ML-HSE06 on a learned potential's paths gives Ca migration by the interstitial mechanism in Ca2Sn in Fm-3m (charge: 2, path: the easiest) a migration barrier E_m of 0.6 eV. ML-hybrid DFT (HSE06) gives the (010) surface of Fe₅O₈ in P2₁/c (from the bulk band edges) a VBM depth below vacuum of 6.6 eV. ML-r2SCAN+rVV10 with HSE06 band edges predicts that V(110) on LiF(001) (rock salt structure) has an electron barrier height of 5.0 eV. ML-DFT (r2SCAN) predicts that In3Ge5Sb2 in I4/mmm has an electron-phonon resistivity at 300 K of 27 μΩ·cm.